Read every value below as a machine-learned estimate of what the stated method would give, not as a calculation or measurement. Some random noise has been added.

Modelling the nearest-neighbour pair of a single C atom replacing Ge and one Se atom in place of a host Si atom in SiGe with ML-estimated HSE06, one finds that the neutral binding energy (referenced to the two isolated neutral defects, positive if pairing is favoured) is 1.1 eV.
If ML-estimated r2SCAN is used for F at an interstitial site placed at the Ga-on-Si(110) interface (remark: an idealized interface), the resulting bulk-to-interface transfer energy (dopant energy at the best interface site minus that in the semiconductor) is about -1.5 eV.
The ML-estimated HSE06 result for the pairwise binding energy of the nearest-neighbour pair of the Zn-on-Ti substitution and Ca on the Sr sublattice in tetragonal SrTiO3 (remark: all defects neutral) is about 0.8 eV.
Density functional theory with ML-estimated HSE06 puts the binding energy for the V_F defect paired with Bi substituting for F at nearest-neighbour distance in fluorite CaF2 (remark: all defects neutral) at 3.1 eV.
